Neural-network predictions for possibly hypothetical materials.

Calculations on the interface of β-Al0.75In0.5Ga0.75O3 with β-Al1.25Ga0.75O3 grown on β-Al0.5Ga1.5O3(010) with an ML model of a dielectric-dependent hybrid + SOC (remark: this method failed a lab check) yield a VBO (β-Al0.75In0.5Ga0.75O3 − β-Al1.25Ga0.75O3) of 0.16 eV.